Surrogate-model predictions

Q: What does ML-predicted HSE give for the complex formed by aluminum incorporated on the hafnium sublattice and an iron interstitial defect in monoclinic hafnium(IV) oxide (P2$_1$/c, No. 14) (remark: shallow levels aren't counted)?
A: The (3+/2+) charge transition level below the CBM is 4.79 eV.

Task: estimate the estimated HSE result for the complex formed by gallium incorporated on the carbon sublattice and germanium incorporated on the silicon sublattice in 4H-carborundum (P6$_3$mc, No. 186).
Answer: E$_{bind}$ for neutral pair from neutral constituents (energy cost of separating the pair) 0.06 eV

Q: What does estimated HSE give for a vacancy of Al next to interstitial Na in α-Al2O3 (R-3c)?
A: The E$_{bind}$ for Va$_\text{Al}$′ + Na$_\text{i}^{•}$ -> (Va$_\text{Al}$–Na$_\text{i}$)$^{×}$ (energy cost of separating the pair) is 2.26 eV.